Estimates from a network trained on simulations for materials that may not exist (not calculations)

When Co on Al's site in CoAl2Se4 (space group P-42m) is calculated with ML-HSE06 (remark: further charges may be stable), the transition level above valence band (+1/0) is 0.01 eV.